Surrogate-model predictions

| Crystal | Space group | System | Theory | Remark | Result |
|---|---|---|---|---|---|
| rhombohedral LaAlO₃ | R3̄c | Sr_Al-Sc_Al complex | ML-estimated HSE06 | - | pair binding energy (Sc_Al⁰ + Sr_Al²⁺ -> (Sc_Al–Sr_Al)²⁺, positive if bound) 0.07 eV |
| HfO2 | Pca21 | Li on Hf's site next to Si on Hf's site | ML-predicted HSE06 | shallow levels aren't counted | (3-/-) transition level below the conduction band 4.2 eV |
| zincblende AlAs | F4̄3m | Kᵢ-Mg_Al complex | ML-estimated HSE06 | - | pair binding energy (neutral pair from neutral constituents, positive if bound) 2.63 eV |
| LiTaO₃ | R3c | interstitial S (Sᵢ) diffusion, rhombohedral, doubly positive | surrogate r2SCAN | - | migration barrier 1.41 eV |
| zinc-blende GaAs | F-43m | Ge on Ga's site next to Ti on Ga's site | ML-predicted HSE06 | shallow levels aren't counted | (+/2+) double donor level above the valence band 0.39 eV |
| TiO₂ | I4₁/amd | interstitial Ni (Niᵢ) diffusion, anatase, singly positive | ML-estimated r2SCAN | - | migration barrier 0.63 eV |
| hexagonal La₂O₃ | P3̄m1 | Si_La-N_O complex | surrogate HSE06 | - | pair binding energy (N_O⁴⁺ + Si_La⁺ -> (N_O–Si_La)⁵⁺, positive if bound) 1.07 eV |
| 2H-WS₂ | - | Se_S-Re_W complex | ML-HSE06 | - | pair binding energy (Re_W⁻ + Se_S⁰ -> (Re_W–Se_S)⁻, positive if bound) -0.1 eV |
| beta-Ga₂O₃ | C2/m | Oᵢ-Crᵢ complex | ML-predicted HSE06 | shallow levels aren't counted | (-/0) acceptor level below the conduction band 0.5 eV |
| zinc-blende ZnSe | F-43m | Sc on Zn's site next to interstitial Cu | surrogate HSE06 | - | pair binding energy (neutral pair from neutral constituents, positive if bound) 0.89 eV |
| wurtzite BeO | P6₃mc | Kᵢ-Li_Be complex | ML-estimated HSE06 | shallow levels aren't counted | (0/+) donor level above the valence band 0.38 eV |
| ordered Hf₀.₅Zr₀.₅O₂ | Pc | Ta_Hf-Ge_Zr complex, ordered alloy structure | ML-HSE06 | shallow levels aren't counted | (+/2+) double donor level below the conduction band 5.05 eV |
| α-quartz SiO₂ | P3₂21 | Oᵢ-F_O complex | ML-HSE06 | - | pair binding energy (neutral pair from neutral constituents, positive if bound) 4.67 eV |
| wurtzite GaN | - | Zn_Ga-La_Ga complex | ML-estimated HSE06 | - | pair binding energy (La_Ga⁺ + Zn_Ga⁰ -> (La_Ga–Zn_Ga)⁺, positive if bound) 0.49 eV |
| InGaZnO₄ | P2/m | Li_Ga-Be_Zn complex, ordered alloy structure | ML-estimated HSE06 | - | pair binding energy (Be_Zn⁰ + Li_Ga⁻ -> (Be_Zn–Li_Ga)⁻, positive if bound) 0.3 eV |
| cubic Sc2O3 | Ia-3 | Be on Sc's site next to Na on Sc's site | ML-predicted HSE06 | - | pair binding energy (Be_Sc⁰ + Na_Sc²⁻ -> (Be_Sc–Na_Sc)²⁻, positive if bound) 0.63 eV |
| ZrO₂ | P4₂/nmc | interstitial Mo (Moᵢ) diffusion, tetragonal, triply positive | ML-estimated r2SCAN | - | migration barrier 2.61 eV |
| Si₂N₂O | Cmc2₁ | P_Si-Mg_Si complex | ML-estimated HSE06 | shallow levels aren't counted | (0/+) donor level above the valence band 0.68 eV |
| alpha-Al₂O₃ | - | Cuᵢ-Nb_Al complex | surrogate HSE06 | - | pair binding energy (Nb_Al²⁺ + Cuᵢ³⁺ -> (Nb_Al–Cuᵢ)⁵⁺, positive if bound) -1.86 eV |
| bixbyite In₂O₃ | Ia3̄ | Br_O-Al_In complex | estimated HSE06 | - | pair binding energy (neutral pair from neutral constituents, positive if bound) 0.45 eV |
| C | Fd-3m | Cl on C's site next to interstitial Li | surrogate HSE06 | shallow levels aren't counted | (+/2+) double donor level above the valence band 2.11 eV |
| diamond-cubic Ge | Fd3̄m | Nᵢ-Ti_Ge complex | ML-predicted HSE06 | shallow levels aren't counted | (-/0) acceptor level above the valence band 0.5 eV |
| ZnO | P6₃mc | O-vacancy-assisted migration of O-site I, wurtzite, triply positive | surrogate HSE06 | - | migration barrier 1.98 eV |
| 2H-MoS₂ | P6₃/mmc | Beᵢ-V_S complex | ML-HSE06 | - | pair binding energy (V_S⁻ + Beᵢ²⁺ -> (V_S–Beᵢ)⁺, positive if bound) 1.98 eV |
| GaSb | F4̄3m | interstitial Zr (Zrᵢ) diffusion, zinc-blende, net charge +4 | estimated HSE06 | - | migration barrier 1.65 eV |
| cubic Y₂O₃ | Ia3̄ | S_O-N_O complex | ML-predicted HSE06 | shallow levels aren't counted | (4+/5+) transition level above the valence band 0.81 eV |
| zincblende Si₀.₅Ge₀.₅ | F4̄3m | Fᵢ-N_Si complex, ordered alloy structure | ML-predicted HSE06 | - | pair binding energy (N_Si⁻ + Fᵢ⁻ -> (N_Si–Fᵢ)²⁻, positive if bound) 0.17 eV |
| β-SiC | - | Beᵢ-S_Si complex | ML-HSE06 | - | pair binding energy (E_F at the VBM, positive if bound) -1.98 eV |
| CaF₂ | Fm3̄m | interstitial Mo (Moᵢ) diffusion, fluorite-type, doubly positive | estimated HSE06 | - | migration barrier 2.04 eV |
| zinc-blende CdTe | F-43m | W on Cd's site next to interstitial Cu | estimated HSE06 | - | pair binding energy (E_F at midgap, positive if bound) 0.01 eV |
| tetragonal rutile SnO₂ | - | P_O-Ag_Sn complex | surrogate HSE06 | - | pair binding energy (Ag_Sn²⁻ + P_O⁰ -> (Ag_Sn–P_O)²⁻, positive if bound) 2.4 eV |
| wurtzite AlN | P6₃mc | Kᵢ-Cl_N complex | ML-HSE06 | - | pair binding energy (Cl_N⁰ + Kᵢ⁻ -> (Cl_N–Kᵢ)⁻, positive if bound) 0.85 eV |